Machine-learning estimates for known or invented materials (not simulated directly):

Crystal; Symmetry; System; Functional; Remark; Result
Bi; R-3m, No. 166; Re in dilute solid solution; ML-r2SCAN+rVV10; -; E_sol relative to the pure solute element 3.57 eV
In3 Ni11 Pb2 Se2; P-1, No. 2; -; ML-DFT-r2SCAN; -; E_f -0.13 eV per atom
41.2Bi2O3·34.2Al2O3·24.6SiO2 glass; -; -; ML-r2SCAN with HSE06's shift; "a learned potential made the glass; this method failed a lab check"; predicted band gap energy by the Tauc method 3.75 eV
Sn2TaMoO6; Fm-3m; -; ML-HSE06, on the structure from r2SCAN+U; -; clamped-ion dielectric permittivity ε(∞) 6.78
Co2 Ir7 Ni7 Pd4 Si4; P-1, No. 2; -; ML-DFT-r2SCAN; -; plasma energy 2.72 eV
trigonal ThCu2P2(0001) on SiO2(001) [I-42d]; -; -; ML-r2SCAN+rVV10; this method failed a lab check; work of separation 1.18 J/m^2
C14H19NO3; P21; -; ML-r2SCAN+rVV10; -; average electron effective mass 7.7 m_0
C12H9BrO; Cc, No. 9; -; ML-r2SCAN+rVV10; -; valence-band hole effective mass 7.9 m_0
amorphous Ge8Sb8S76Se8; -; -; an ML model of a learned potential; -; ρ 2.70 g/cm^3
Ba1 O4 Ta1 Tl1; I4mm, No. 107; -; ML-DFT-r2SCAN; -; average electron effective mass 0.49 m_0
In0.0625Ga0.9375As/GaP0.6875Sb0.3125 (substrate: GaAs(001)); -; -; ML-HSE06+SOC; this method failed a lab check; hole barrier from In0.0625Ga0.9375As into GaP0.6875Sb0.3125 -0.14 eV
Ta3Ir on amorphous Al2O3; -; -; ML-DFT-r2SCAN; a learned potential made the glass; W_sep (unrelaxed) 2.98 J/m^2